Machine-learning estimates, not calculations

compound & functional & remark & work of separation W$_{sep}$ [J/m2] \\
\hline
C2/m Ni$_{3}$Sn$_{4}$(100) on top of R$\bar{3}$m MgCN$_{2}$(01$\bar{1}$2) & ML-predicted r2SCAN+rVV10 & this method failed a lab check: work of separation & 0.94 \\
P$\bar{6}$m2 NbN(10$\bar{1}$2) on top of F$\bar{4}$3m InP(100) & ML-predicted r2SCAN+rVV10 & this method failed a lab check: work of separation & 3.22 \\
Fm$\bar{3}$m SrO(100) on top of I$\bar{4}$2d SiO$_{2}$(100) & ML-predicted r2SCAN+rVV10 & - & 0.7 \\
Fm-3m Ag(111) on P4/mmm MnGa(001) & ML-predicted r2SCAN+rVV10 & - & 2.49 \\